Surrogate-model predictions

With ML-HSE06 hybrid DFT, we obtain for a pair made of an interstitial Cu atom and an interstitial vanadium atom in sapphire (Al₂O₃) a complex binding energy (Cuᵢ⁺ + vanadiumᵢ⁰ ⇌ (Cuᵢ-vanadiumᵢ)⁺, positive means attraction) of 0.92 eV.